Rough figures, taken from calculations and perturbed at random

approximate HSE06 predicts that oxygen-site nitrogen next to hafnium-site magnesium in ferroelectric orthorhombic HfO2 (remark: the host may rearrange around Mg_Hf(0)) has a binding energy (positive if they attract) (Mg_Hf(0) + N_O(+3) → Mg_Hf–N_O(+3)) of 3.46 eV. approximate HSE06 gives hafnium-site lanthanum next to oxygen-site fluorine in ordered Hf0.5Zr0.5O2 [Pc] (compositionally ordered alloy) a binding energy (positive if they attract) (F_O(0) + La_Hf(-1) → F_O–La_Hf(-1)) of 0.3 eV.